Estimates from a network trained on simulations for real and hypothetical materials (not calculations):

Calculations on MgAs2O5 (Cmcm) with ML-r2SCAN+U yield a C33 of 164 GPa.
With ML-r2SCAN meta-GGA, we obtain for MgVPt6 (P1) a C33 of 334 GPa.
With ML-r2SCAN meta-GGA, we obtain for Ce3Ag2Sn4 (C2/m) a C33 of 110 GPa.
With ML-r2SCAN meta-GGA, we obtain for Mg3Mn6Ge2Te12S2 (P21) a C33 of 50 GPa.
With ML-r2SCAN meta-GGA, we obtain for Y2AgAu3Ge4 (P-4m2) a C33 of 141 GPa.
With ML-r2SCAN meta-GGA, we obtain for Au2TlSb2 (C2/m) a C33 of 82 GPa.
Calculations on Yb2Mn3Al6 (Cmmm) with ML-r2SCAN meta-GGA yield a C33 of 141 GPa.
With ML-r2SCAN meta-GGA, we obtain for SrBe2Si2O7 (Pmn21) a C33 of 203 GPa.
With ML-r2SCAN+rVV10, we obtain for Cs4YMgSc2Bi8 (P2/m) a C33 of 39 GPa.
With ML-r2SCAN meta-GGA, we obtain for NbCuGe (P4/nmm) a C33 of 302 GPa.
Calculations on Sr2InAlSe5 (Cmc21) with ML-r2SCAN+rVV10 and r2SCAN yield a C33 of 59 GPa.
With ML-r2SCAN meta-GGA, we obtain for Ca2YSbO6 (P21/c) a C33 of 262 GPa.
With ML-r2SCAN meta-GGA, we obtain for Ga4RhSn (P4/mmm) a C33 of 120 GPa.
Calculations on BaAg(SO4)2 (C2/m) with ML-r2SCAN meta-GGA yield a C33 of 64 GPa.
With ML-r2SCAN meta-GGA, we obtain for Sc2Fe3Pt3 (Pmmm) a C33 of 224 GPa.
With ML-r2SCAN+rVV10, we obtain for CsPtBi (P-6m2) a C33 of 44 GPa.
Calculations on CaBa2Zn9 (R-3m) with ML-r2SCAN meta-GGA yield a C33 of 73 GPa.
Calculations on Am2ScHf3N6 (C2/m) with ML-r2SCAN meta-GGA yield a C33 of 391 GPa.
Calculations on Y2O2S (P63/mmc) with ML-r2SCAN meta-GGA yield a C33 of 223 GPa.
With ML-r2SCAN meta-GGA, we obtain for La2RhCrGa (P4/nmm) a C33 of 79 GPa.
With ML-r2SCAN meta-GGA, we obtain for Y2Ni2Cd (P4/mbm) a C33 of 109 GPa.
Calculations on Y3Rh2Sn (P4/mmm) with ML-r2SCAN meta-GGA yield a C33 of 119 GPa.
Calculations on Fe2Pd9Al (P4/mmm) with ML-r2SCAN meta-GGA yield a C33 of 233 GPa.
Calculations on Zn4Ir4Cu (I4/mmm) with ML-r2SCAN meta-GGA yield a C33 of 265 GPa.
Calculations on CaAl2CdGa2Te8 (Pmc21) with ML-r2SCAN+rVV10 yield a C33 of 44 GPa.
With ML-r2SCAN meta-GGA, we obtain for ThRh2Zn (P4/mmm) a C33 of 211 GPa.
Calculations on Pd3B (Cmcm) with ML-r2SCAN meta-GGA yield a C33 of 247 GPa.
Calculations on Dy3NS3 (C2/c) with ML-r2SCAN meta-GGA yield a C33 of 130 GPa.
With ML-r2SCAN meta-GGA, we obtain for V5Cr4Ga (P4/mmm) a C33 of 235 GPa.
Calculations on Sr3Pb4Pd2 (C2/m) with ML-r2SCAN meta-GGA yield a C33 of 62 GPa.
Calculations on Zn2GeO3 (Imm2) with ML-r2SCAN+rVV10 yield a C33 of 108 GPa.
Calculations on BaY2Ag3 (P4/mmm) with ML-r2SCAN meta-GGA yield a C33 of 77 GPa.